Estimated by a model fitted to DFT

Calculations on Si-site Ti with an adjacent Si vacancy in the -2 charge state in 3C-SiC with ML-predicted HSE06 yield a diffusion barrier of 4.26 eV.
With estimated HSE06, we obtain for Si replacing a N atom beside Se substituting for N in w-AlN (remark: shallow levels aren't counted) a thermodynamic charge transition level (+4/+3) from the valence band of 0.41 eV.
With estimated HSE06, we obtain for interstitial Co paired with one Mn atom in place of a host Ge atom at nearest-neighbour distance in alpha-quartz GeO2 (P3121) an association energy for Mn_Ge(0) + Co_i(+2) → Mn_Ge–Co_i(+2) of 0.55 eV.
Calculations on a nearest-neighbor pair of a beryllium atom at an interstitial site and a platinum atom occupying a carbon site in diamond with ML-estimated HSE06 yield an equilibrium binding energy at the conduction band's bottom of 2.24 eV.
Calculations on the first-neighbour pair formed by the Cu interstitial and substitutional La on the Hf site in HfSiO4 (I41/amd) with ML-predicted HSE06 yield a pair binding energy (La_Hf(-1) + Cu_i(+2) → La_Hf–Cu_i(+1)) of 1.02 eV.
Calculations on one Cl atom in an interstitial position and the W_Al substitutional defect on neighbouring sites in zinc-blende AlAs with estimated HSE06 (remark: shallow levels aren't counted) yield a E(0/-1) − E_VBM of 1.81 eV.
Calculations on interstitial Cu with charge -1 in Si2N2O (Cmc21) (orthorhombic) with ML-r2SCAN yield a migration barrier of 0.52 eV.
Calculations on a Ta atom occupying a Zn site beside a P atom occupying a Te site in zinc-blende ZnTe with ML-estimated HSE06 (remark: shallow levels aren't counted) yield a 0/-1 level relative to the VBM of 2.1 eV.
With ML-predicted HSE06, we obtain for the Cr interstitial in the first coordination shell of Mn on the Mg sublattice in rock-salt MgO (remark: shallow levels aren't counted) a +5/+3 level relative to the VBM of 0.75 eV.
Calculations on oxygen on the arsenic site neighboring a vanadium interstitial defect in zinc-blende gallium arsenide with ML-estimated DFT-HSE06 (remark: shallow levels aren't counted) yield a charge-state transition level (+/2+) referenced to the VBM of 0.37 eV.
Calculations on a nearest-neighbor pair of B at a Ga site and As replacing a Ga atom in wurtzite GaN with estimated HSE06 (remark: shallow levels aren't counted) yield a (+2/0) level measured from the valence band maximum of 2.37 eV.
Calculations on interstitial Li next to interstitial O in beta-Ga2O3 with surrogate HSE06 yield a stabilization energy of the pair in Li_i(+1) + O_i(-2) → Li_i–O_i(-1) of 1.68 eV.
Calculations on a Co interstitial beside Ag replacing a Zr atom in zircon (ZrSiO4) with ML-predicted HSE06 (remark: shallow levels aren't counted) yield a location of ε(-1/-2) above the valence band edge of 4.16 eV.
Calculations on the first-neighbour pair formed by P occupying one Hf site and a single Al atom replacing Hf in polar orthorhombic HfO2 with ML-estimated HSE06 (remark: shallow levels aren't counted) yield a ε(-2/-4) referenced to the valence band edge of 5.23 eV.
Calculations on migration of interstitial K in SnO2 (P42/mnm) (rutile, charge +1) with estimated r2SCAN yield a diffusion barrier of 0.43 eV.
Calculations on the Ag interstitial with charge +2 in zinc-blende GaP with ML-predicted r2SCAN yield a rate-limiting migration barrier of 0.55 eV.
Calculations on a single S atom replacing P with Al on the In sublattice as its nearest neighbour in zinc-blende InP with ML-estimated HSE06 yield a fixed-charge binding energy for Al_In(0) + S_P(+1) → Al_In–S_P(+1) of -0.06 eV.
With ML-HSE06, we obtain for interstitial Ta diffusion in ZrO2 (P42/nmc) (tetragonal, charge +5) a migration enthalpy of 2.61 eV.
With estimated HSE06, we obtain for a Sc_Zn substitution paired with W substituting for Zn in crystalline InGaZnO4, with Ga and Zn ordered in rows (remark: shallow levels aren't counted) a +3/+2 level relative to the VBM of 2.44 eV.
Calculations on a nearest-neighbor pair of interstitial nitrogen and a F_i interstitial in diamond cubic Si with surrogate HSE06 yield a neutral binding energy of 2.43 eV.
With ML-HSE06, we obtain for Se on Sb's site next to interstitial K in zinc-blende GaSb an energy released by the reaction Se_Sb(+1) + K_i(+1) + 2 e⁻ → Se_Sb–K_i(0) of 0.18 eV.
Calculations on substitutional N on the O site and one Na atom in an interstitial position on neighbouring sites in theta-Al2O3 with ML-estimated HSE06 (remark: shallow levels aren't counted) yield a ε(+1/0) − E_V of 1.88 eV.
With estimated r2SCAN, we obtain for Hf migration by the vacancy mechanism in Co (P63/mmc) (hcp, on Co's site, paired with a vacancy of Co) a migration barrier of 1.1 eV.
With ML-HSE06, we obtain for the nearest-neighbour configuration of a single Li interstitial and O substituting for Ge in SiGe, ordered as zinc blende (the real alloy is random) a binding energy (positive if they attract) (Fermi level at mid-gap) of 0.84 eV.